Estimates for ideal, clean interfaces

{"compound": "TaN(100) [Fm3̄m] grown on LuPO₄(110) [I4₁/amd]", "method": "surrogate r2SCAN+rVV10", "remark": "this method failed a lab check: work of separation", "work of separation [J m-2]": 1.01}
{"compound": "InGaAs₂(100) [P4̄m2] [zincblende (110)] grown on ZnGa₂O₄(110) [Fd3̄m]", "method": "surrogate r2SCAN+rVV10", "work of separation [J m-2]": 1.18}
{"compound": "Cmcm Y3Ge4(001) on Fm-3m KBr(110)", "method": "surrogate r2SCAN+rVV10", "remark": "this method failed a lab check: work of separation", "work of separation [J m-2]": 0.55}
{"compound": "Au(111) [Fm3̄m] grown on RuAs₂(001) [Pnnm]", "method": "surrogate r2SCAN+rVV10", "remark": "this method failed a lab check: work of separation", "work of separation [J m-2]": 1.96}
{"compound": "CuAl₂(110) [I4/mcm] grown on Ni₂B(110) [I4/mcm]", "method": "surrogate r2SCAN+rVV10", "work of separation [J m-2]": 4.1}
{"compound": "PtSi(100) [Pnma] grown on AlNbO₄(001) [C2/m]", "method": "surrogate r2SCAN+rVV10", "remark": "this method failed a lab check: work of separation", "work of separation [J m-2]": 1.09}
{"compound": "P63/mmc CrSb(10-10) on F-43m GaN(111)B", "method": "surrogate r2SCAN+rVV10", "remark": "this method failed a lab check: work of separation", "work of separation [J m-2]": 1.89}
{"compound": "P6/mmm MgB2(10-11) on Fm-3m LaTe(100)", "method": "surrogate r2SCAN+rVV10", "work of separation [J m-2]": 1.64}